Q: What does ML-r²SCAN+rVV10 give for the tetragonal Fe2B(101)/cubic LaCd(110) interface (remark: this method failed a lab check)?
A: The work of separation is 2.79 J/m².

Q: What does ML-HSE06 + SOC give for the ZnS0.375Se0.1875Te0.4375/Ge heterojunction grown on GaAs(001) (remark: this method failed a lab check)?
A: The electron barrier from the first layer into the second is -0.32 eV.

Q: What does ML-DFT-r2SCAN give for the Sc5Sn3–InAs(001) interface?
A: The interface energy is -0.80 J/m².

Q: What does ML-DFT-r2SCAN give for the WB–Cd2SeTe(110) interface?
A: The interface energy is 1.91 J/m².

Q: What does ML-DFT-r2SCAN give for the LaMnCuNi2P3 (011) surface [Pmmm, orthorhombic]?
A: The surface energy is 1.04 J/m2.

Q: What does ML-DFT-r2SCAN give for Na3CaSi8 [P-3m1, trigonal]?
A: The shear modulus is 27.8 GPa.

Q: What does ML-r²SCAN+rVV10 give for InGaSe3 [P61]?
A: The mean electron mass is 0.218 m_e.

Task: estimate the ML-DFT-r2SCAN result for Cs2KRb3Mg4F14 [P-1, triclinic].
Answer: estimated band gap 7.44 eV